crystal; space group; functional; result
Au in Ti at 750 K; -; ML-DFT (r2SCAN); grain-boundary segregation free energy ΔG_seg -0.33 eV
Mn2Rh3Ge(151) slab; Cmmm; ML-DFT (r2SCAN); specific surface energy 1.87 J/m^2